Estimates from a network trained on simulations for materials that may not exist (not simulated directly):

ML-r2SCAN+rVV10 run on amorphous Zn57Sn26Si17 oxide (remark: a learned potential made the glass) finished: formation energy = -1.9 eV/atom
ML-r2SCAN+rVV10, without spin-orbit coupling, averaged at 300 K, over all directions run on SSnTe [P21/c, No. 14] finished: mean hole mass = 1.0 mₑ
ML-HSE06+SOC run on Si0.25Ge0.75/Si0.28125Ge0.71875 on Si(001) (remark: this method failed a lab check) finished: hole barrier from the first layer into the second = 0.0 eV
ML-PBEsol+SOC run on YMgF2 [P4/nmm] finished: phonon-limited resistivity at 300 K = 33 μΩ cm